Machine-learning estimates, not calculations

Q: What does surrogate r²SCAN+rVV10 give for Pm-3m ScRh3(100) on Pnma SrRuO3(010)?
A: The work of separation is 4.21 J/m².

Q: What does surrogate r²SCAN+rVV10 give for B-terminated yttrium diboride (0001) (aluminium diboride structure) covered by osmium(0001) (remark: this method has passed no lab check, and failed one on pairs that react)?
A: The work of separation is 5.91 J/m².

Q: What does surrogate r²SCAN+rVV10 give for the Fm-3m zirconium nitride (100)/P-6m2 tantalum nitride (11-20) interface?
A: The work of separation is 2.5 J/m².

Q: What does surrogate r²SCAN+rVV10 give for the Pnma ZrPtGe(100)/C2/m Hf2Te(100) interface?
A: The work of separation is 2.3 J/m².

Task: estimate the surrogate r²SCAN+rVV10 result for the I4/mcm potassium azide (112)/I-42d cadmium silicon arsenide (110) interface.
Answer: work of separation 0.34 J/m²

Q: What does surrogate r²SCAN+rVV10 give for the Fm-3m strontium sulfide (100)/I41/amd thorium tetrachloride (001) interface?
A: The work of separation is 0.48 J/m².

Q: What does surrogate r²SCAN+rVV10 give for the Fm-3m cesium hexachloroplumbate(IV) (110)/Fm-3m rubidium iodide (110) interface?
A: The work of separation is 0.28 J/m².

Q: What does surrogate r²SCAN+rVV10 give for the P63/mmc titanium(10-11)/Pm-3m potassium manganese fluoride (111) interface (remark: this method failed a lab check: work of separation)?
A: The work of separation is 2.77 J/m².